Values estimated by a neural network for possibly hypothetical materials (not calculations).

ML-r²SCAN run on crystalline Hf3Al gate electrode on a-HfO2, with 2 O/nm² at the interface (remark: a learned potential made the glass; this method failed a lab check) finished: effective work function = 3.58 eV
ML-r²SCAN run on PtIr gate electrode on a-HfO2 (remark: a learned potential made the glass; this method failed a lab check) finished: effective work function = 5.00 eV
ML-r²SCAN run on SrPd on amorphous Al2O3 (remark: a learned potential made the glass; this method failed a lab check) finished: effective work function = 3.30 eV
ML-r²SCAN run on crystalline TiAlN2 gate electrode on a-ZrO2 (remark: a learned potential made the glass; this method failed a lab check) finished: effective work function = 3.52 eV
ML-r²SCAN run on Pb3Sr gate electrode on a-Al2O3 (remark: a learned potential made the glass; this method failed a lab check) finished: effective work function = 3.48 eV
ML-r²SCAN run on crystalline InWC2 gate electrode on a-Al2O3 (remark: a learned potential made the glass; this method failed a lab check) finished: effective work function = 4.24 eV
ML-r²SCAN run on Tc on amorphous HfO2 with 4.5 O/nm² between them (remark: a learned potential made the glass; this method failed a lab check) finished: effective work function = 4.55 eV
ML-r²SCAN run on Ni3Mo gate electrode on a-HfSiO4 (remark: a learned potential made the glass; this method failed a lab check) finished: effective work function = 4.51 eV
ML-r²SCAN run on V3Ta gate electrode on a-HfO2, with 2 O/nm² at the interface (remark: a learned potential made the glass; this method failed a lab check) finished: effective work function = 3.80 eV
ML-r²SCAN run on crystalline Mg3Pb gate electrode on a-Al2O3, with 2 O/nm² at the interface (remark: a learned potential made the glass; this method failed a lab check) finished: effective work function = 3.36 eV
ML-r²SCAN run on crystalline Ti3MoN4 gate electrode on a-HfO2 (remark: a learned potential made the glass; this method failed a lab check) finished: effective work function = 3.76 eV
ML-r²SCAN run on TiZn gate electrode on a-Al2O3, with 4.5 O/nm² at the interface (remark: a learned potential made the glass; this method failed a lab check) finished: effective work function = 4.08 eV
ML-r²SCAN run on Fe3Y gate electrode on a-Al2O3, with 7 O/nm² at the interface (remark: a learned potential made the glass; this method failed a lab check) finished: effective work function = 3.74 eV
ML-r²SCAN run on crystalline WPd gate electrode on a-HfO2 (remark: a learned potential made the glass; this method failed a lab check) finished: effective work function = 4.35 eV
ML-r²SCAN run on IrRu gate electrode on a-SiO2 (remark: a learned potential made the glass; this method failed a lab check) finished: effective work function = 4.54 eV
ML-r²SCAN run on Zr3Zn gate electrode on a-HfSiO4 (remark: a learned potential made the glass; this method failed a lab check) finished: effective work function = 3.92 eV